Machine-learning estimates, not calculations

## wurtzite AlN, Ga on N's site next to Sn on Al's site
estimated HSE06 results
energy lowering upon pairing, Ga_N(-2) + Sn_Al(-1) → Ga_N–Sn_Al(-3): 0.57 eV

## garnet Y3Al5O12, W_i with charge 0
estimated r2SCAN results
migration energy: 1.2 eV

## baddeleyite-type HfO2, substitutional aluminum on the hafnium sublattice next to a nitrogen atom at an interstitial site
surrogate HSE06 results
binding energy of the complex formed via Al_Hf(-1) + N_i(+2) → Al_Hf–N_i(+1): 1.98 eV

## α-quartz SiO2 (P3221), vacant Si site immediately neighbouring a single B atom replacing Si
ML-estimated HSE06 results
remark: shallow levels aren't counted
(-2/-3) level measured from the valence band maximum: 5.16 eV

## C (Fd-3m), Cu on C's site next to interstitial H
ML-predicted HSE06 results
binding energy (positive if they attract) (between neutral defects): 3.22 eV

## ZrO2 (P21/c), +3 state of interstitially diffusing Lu, monoclinic
ML-HSE06 results
activation energy for migration: 2.13 eV

## SiC, P in interstitial configuration, q = +2, 3C
surrogate r2SCAN results
activation energy for migration: 2.16 eV

## CdTe (cadmium(II) telluride) (F$\bar{4}$3m, cubic), interstitial vanadium diffusion, zinc-blende, net charge 0
ML-estimated DFT-r2SCAN results
migration barrier: 0.62 eV

## rutile TiO2 (P42/mnm), C atom at an interstitial site beside Hf on the Ti site
estimated HSE06 results
remark: shallow levels aren't counted
charge transition level (+2/+1) below the conduction band minimum: 1.07 eV

## wurtzite GaN (P63mc), first-neighbour pair formed by Cu substituting for Ga and interstitial N
surrogate HSE06 results
binding energy with pair and constituents neutral: 3.19 eV

## HfZrO4 (Pc), Y on Hf's site next to a vacancy of Zr, an ordered alloy
ML-HSE06 results
binding energy with the Fermi level at the host's own trapped hole's level: 1.2 eV

## wurtzite ZnO, Cu_Zn-Sb_Zn complex
surrogate HSE06 results
remark: shallow levels aren't counted
location of ε(+2/+1) above the valence band edge: 1.77 eV